Estimated by a model fitted to DFT

| Compound | Functional | Remark | Result |
|---|---|---|---|
| Im-3m Na(111) on Im-3m Ta(111) | ML-estimated r2SCAN+rVV10 | - | separation work 1.4 J/m^2 |
| ZrC(001) covered by La(001) | ML-estimated r2SCAN+rVV10 | this method has passed no lab check, and failed one on pairs that react | ideal work of separation (W$_{sep}$) 2 J/m^2 |
| monoclinic TaSb$_2$(10$\bar{1}$)/B2 SmRh(100) interface | ML-estimated r2SCAN+rVV10 | - | separation work 2.6 J/m^2 |
| Bi(0001) on PbF2(110) (fluorite structure) | ML-estimated r2SCAN+rVV10 | this method failed a lab check: a work of adhesion's change between two substrates | ideal work of separation (W$_{sep}$) 0.2 J/m^2 |
| WSi$_2$(110) covered by Pb(111) | ML-estimated r2SCAN+rVV10 | this method has passed no lab check, and failed one on pairs that react | ideal work of separation (W$_{sep}$) 1.5 J/m^2 |
| NaCl-type TbN(100)/tetragonal PrSF(001) interface | ML-estimated r2SCAN+rVV10 | - | separation work 0.9 J/m^2 |
| cubic TaC(100)/cubic CaSe(100) interface | ML-estimated r2SCAN+rVV10 | this method failed a lab check: work of separation | separation work 0.6 J/m^2 |
| Pbcn W2C(101) on P63/mmc Zr2N2S(0001) | ML-estimated r2SCAN+rVV10 | this method failed a lab check: work of separation | separation work 3.2 J/m^2 |
| Pmn21 Cu2MgSiS4(010) on P63/mmc LiO(10-10) | ML-estimated r2SCAN+rVV10 | - | separation work 0.2 J/m^2 |
| cubic PrB$_6$(111)/cubic V$_3$Ge(111) interface | ML-estimated r2SCAN+rVV10 | - | separation work 3.2 J/m^2 |
| cubic Laves phase MgCu$_2$(110)/face-centered cubic Rh(111) interface | ML-estimated r2SCAN+rVV10 | - | separation work 3.7 J/m^2 |
| I4/m XeIF7(001) on I41/amd TiO2(112) | ML-estimated r2SCAN+rVV10 | - | separation work 0.2 J/m^2 |